Estimates, from a fitted model

# ML-estimated formation enthalpy per atom [eV/atom]; ML-estimated coefficient of thermal conductivity [W/(m K)]; ML-estimated mean atomic volume [Å³ per atom]; ML-estimated highest zone-centre phonon frequency [cm^-1]
C2/c Fe2P4O13: -2.27 5.2 12.2 1300
Cr2Ba5: 0.11 0.90 46 150
GeBi4Se7: -0.32 0.77 27 190
Ce<sub>0.69</sub>Sm<sub>0.31</sub>O<sub>1.925</sub>: -3.80 6.6 13.6 540
Mn23 Sm6: -0.11 3.63 16.9 260
Li3WN3: -0.76 4.69 11.5 950
F6 Na2 Pt1: -2.27 1.81 13.0 620
Ga4 Hf1: -0.37 25.8 17.4 230
AlPt2N: -0.65 25.5 12.7 620
Mo2 Pd1: -0.03 38.5 15.2 270
CsTaO3: -2.87 3.24 17.4 640
Te3 Tm2: -1.51 1.53 33 160
Cs3LiCr2O8: -2.12 1.31 19.1 950
Br1 Cs6 O5 V1: -2.02 0.61 29 720
Eu3 Nb1 O7: -3.36 1.49 13.7 790
LiAlRh4: -0.35 27.8 13.9 380